These calculated values have been blurred a little, so none is exact.

The table lists the approximate r2SCAN segregation energy from bulk Si for the Cu interstitial at the interface between Si0.5Ge0.5 and the Si(001) substrate (2D concentration of 1.69×10¹⁴ atoms per cm²) (remark: another sort of site lies lower; the alloy is an ordered stand-in) as about 0.0 eV.
The entry for Bi in place of Ge or Si at the interface of Ge on Si(001) (1.69×10¹⁴ per cm²) records the approximate r2SCAN segregation energy from bulk Ge as about -0.1 eV.
The approximate HSE06 data give the E_seg (relative to bulk GaAs) for the Al0.25Ga0.75As/GaAs(001) heterojunction with an interfacial Bi_As defect (2D concentration of 1.56×10¹⁴ atoms per cm²) as 0.03 eV.
System: beryllium occupying Ge or Si lattice sites at the interface of Si0.75Ge0.25 on (001)-oriented silicon (2D concentration of 1.69×10¹⁴ atoms per cm²) (remark: the alloy is an ordered stand-in); functional: approximate HSE06; segregation energy from bulk Si: -0.30 eV.
In approximate HSE06, the segregation energy from bulk Ge associated with Tl_Ge or Tl_Si at the Ge/Si(110) interface (2D concentration of 1.59×10¹⁴ atoms per cm²) is 0.09 eV.
With exchange and correlation described by approximate r2SCAN, the segregation energy from bulk Si for tellurium occupying Ge or Si lattice sites at the interface of Si0.5Ge0.5 on (001)-oriented silicon (2D concentration of 0.84×10¹⁴ atoms per cm²) (remark: the alloy is an ordered stand-in) is -0.04 eV.
The approximate r2SCAN prediction for the E_seg (relative to bulk GaAs) of Te substituting for As or P at the In0.5Ga0.5P/GaAs(001) interface (2D concentration of 0.78×10¹⁴ atoms per cm²) is 0.1 eV.
At the approximate HSE06 level, the E_seg (relative to bulk In0.5Al0.5As) for an interstitial copper atom at the interface of In0.5Al0.5As grown on (001)-oriented InP (2D concentration of 1.43×10¹⁴ atoms per cm²) is about 0.08 eV.
The approximate HSE06 number for the segregation energy from bulk Si of N in place of Ge or Si at the interface of Si0.75Ge0.25 on Si(001) (1.69×10¹⁴ per cm²) (remark: another sort of site lies lower; the alloy is an ordered stand-in; a nearly equal site gives another shift) is about -0.1 eV.
In approximate HSE06, the segregation energy from bulk Si associated with the Si-on-Si0.75Ge0.25(001) heterojunction with Sn incorporated on an interfacial Ge or Si lattice site (2D concentration of 1.66×10¹⁴ atoms per cm²) (remark: the alloy is an ordered stand-in) is about -0.04 eV.
We consider the Si-on-Si0.75Ge0.25(001) heterojunction with As incorporated on an interfacial Ge or Si lattice site (2D concentration of 1.66×10¹⁴ atoms per cm²) (remark: the alloy is an ordered stand-in), for which the approximate HSE06 E_seg (relative to bulk Si0.75Ge0.25) is about -0.05 eV.
For boron occupying Ge or Si lattice sites at the interface of Si0.5Ge0.5 on (111)-oriented silicon (2D concentration of 1.95×10¹⁴ atoms per cm²) (remark: the alloy is an ordered stand-in), the E_seg (relative to bulk Si0.5Ge0.5) at the approximate HSE06 level of theory is 0.04 eV.
For Be substituting for Ga or In at the In0.25Ga0.75N/GaN(0001) interface (2D concentration of 2.85×10¹⁴ atoms per cm²), the approximate HSE06 E_seg (relative to bulk GaN) is -0.2 eV.
Q: What is the approximate r2SCAN segregation energy from bulk Si for boron occupying Ge or Si lattice sites at the interface of Si0.5Ge0.5 on (001)-oriented silicon (2D concentration of 0.84×10¹⁴ atoms per cm²) (remark: the alloy is an ordered stand-in)? A: -0.1 eV.
The table lists the approximate HSE06 segregation energy from bulk Si for the Na interstitial at the interface between Si0.5Ge0.5 and the Si(001) substrate (2D concentration of 1.69×10¹⁴ atoms per cm²) (remark: the alloy is an ordered stand-in) as -0.2 eV.
Q: What is the approximate r2SCAN E_seg (relative to bulk Si0.5Ge0.5) for Se in place of Ge or Si at the interface of Si0.5Ge0.5 on Si(110) (0.6×10¹⁴ per cm²) (remark: the alloy is an ordered stand-in)? A: 0.11 eV.
If approximate r2SCAN is used for Sn substituting for Al or Ga at the AlAs/GaAs(001) interface (2D concentration of 0.78×10¹⁴ atoms per cm²), the resulting E_seg (relative to bulk GaAs) is 0.00 eV.
Entry for Bi_Ge or Bi_Si at the Ge/Si(110) interface (2D concentration of 1.59×10¹⁴ atoms per cm²): approximate r2SCAN segregation energy from bulk Si = 0.0 eV.
